# Values estimated by a neural network (not calculations)

ML-r2SCAN predicts that a neutral O monovacancy (V_O) in Ir₃K₅O₁₄ [R-3m, no. 166] (O-rich) has an E_f of -0.28 eV.
ML-r2SCAN predicts that a neutral O monovacancy (V_O) in BiO₆RhRu [Pmn2₁, no. 31] (O-rich) has an E_f of 1.76 eV.
ML-r2SCAN gives a neutral Mg monovacancy (V_Mg) in Ir₂Mg₂NiRu [Ama2, no. 40] (Mg-rich) an E_f of 2.57 eV.
ML-r2SCAN predicts that a neutral Se monovacancy (V_Se) in AgAlCd₂Se₄ [I-42m, no. 121] (Se-rich) has an E_f of 2.85 eV.
ML-r2SCAN gives a neutral O monovacancy (V_O) in Au₂Mo₂O₁₃Zn₄ [C2/c, no. 15] (O-rich) an E_f of 1.97 eV.
ML-r2SCAN+rVV10 gives a neutral H monovacancy (V_H) in C₅H₁₀Cl₃MoO₂ [P-1, no. 2] (H-rich) an E_f of 1.61 eV.
ML-r2SCAN gives a neutral Mg monovacancy (V_Mg) in MgSe₆Ta₂ [Pbcn, no. 60] (Mg-rich) an E_f of 4.07 eV.
ML-r2SCAN gives a neutral Zr monovacancy (V_Zr) in Fe₂N₂Zr₁₉ [I-43m, no. 217] (Zr-rich) an E_f of 2.20 eV.
ML-r2SCAN gives a neutral Co monovacancy (V_Co) in CoRh₂Ti₃ [Cmcm, no. 63] (Co-rich) an E_f of 1.51 eV.
ML-r2SCAN+rVV10 gives a neutral Cu vacancy in YCu2LaTe4 [I-4] (Cu-rich) an E_f of 0.04 eV.
ML-r2SCAN predicts that a neutral O monovacancy (V_O) in H₂MgO₈S₂ [C2/c, no. 15] (O-rich) has an E_f of 2.52 eV.
ML-r2SCAN gives a neutral Cu monovacancy (V_Cu) in Cu₃Hf₂O₆Y [P4/mmm, no. 123] (Cu-rich) an E_f of -0.26 eV.
ML-r2SCAN predicts that a neutral P monovacancy (V_P) in Hf₄P₅Ta [I4/mmm, no. 139] (P-rich) has an E_f of 2.24 eV.
ML-r2SCAN+rVV10 predicts that a neutral Ag monovacancy (V_Ag) in Ag₂Se₃Si [Cc, no. 9] (Ag-rich) has an E_f of 0.40 eV.
ML-r2SCAN gives a neutral O monovacancy (V_O) in C₁₄H₈N₂O₈ [P-1, no. 2] (O-rich) an E_f of 1.94 eV.
ML-r2SCAN+rVV10 predicts that a neutral O vacancy in KAg4O5 [Immm] (O-rich) has an E_f of 0.68 eV.
ML-r2SCAN gives a neutral Mg vacancy in CsMgZn3As2P [Pmm2] (Mg-rich) an E_f of 2.65 eV.
ML-r2SCAN predicts that a neutral N monovacancy (V_N) in C₃N₆Sc₂ [C2/m, no. 12] (N-rich) has an E_f of 2.60 eV.
ML-r2SCAN gives a neutral Al vacancy in Sr2InAlO5 [P-1] (Al-rich) an E_f of 11.02 eV.
ML-r2SCAN+rVV10 gives a neutral S monovacancy (V_S) in Mg₄STe₃ [P-43m, no. 215] (S-rich) an E_f of 4.74 eV.
ML-r2SCAN+U predicts that a neutral As monovacancy (V_As) in As₂Mn₂O₉Ra [C2, no. 5] (As-rich) has an E_f of 7.31 eV.
ML-r2SCAN predicts that a neutral Si vacancy in Fe10Si9Ni15Ge6 [P2/m] (Si-rich) has an E_f of 1.46 eV.
ML-r2SCAN gives a neutral Mn vacancy in MnCoP4 [P21212] (Mn-rich) an E_f of 3.07 eV.
ML-r2SCAN gives a neutral O monovacancy (V_O) in CuMnO₅Si [C2/c, no. 15] (O-rich) an E_f of 2.23 eV.
ML-r2SCAN gives a neutral Sc monovacancy (V_Sc) in Sc₂Si₅ [P2₁/c, no. 14] (Sc-rich) an E_f of 3.51 eV.
ML-r2SCAN predicts that a neutral Au monovacancy (V_Au) in Au₆Ca₂P₂Si₆Sr₅ [R3, no. 146] (Au-rich) has an E_f of 1.53 eV.
ML-r2SCAN gives a neutral In monovacancy (V_In) in CInNb₂ [P6₃/mmc, no. 194] (In-rich) an E_f of 2.42 eV.
ML-r2SCAN predicts that a neutral Si monovacancy (V_Si) in O₇Rb₄Si₂Zn [P-1, no. 2] (Si-rich) has an E_f of 11.94 eV.
ML-r2SCAN predicts that a neutral O monovacancy (V_O) in BiLa₂O₄Y [P1, no. 1] (O-rich) has an E_f of 6.16 eV.
ML-r2SCAN gives a neutral Ga monovacancy (V_Ga) in Ga₃La₄Mg [I4/mmm, no. 139] (Ga-rich) an E_f of 1.34 eV.
ML-r2SCAN predicts that a neutral O vacancy in RuSr2O2 [C2/c] (O-rich) has an E_f of 5.43 eV.
ML-r2SCAN predicts that a neutral O monovacancy (V_O) in C₂CaO₆Pb [P-1, no. 2] (O-rich) has an E_f of 4.36 eV.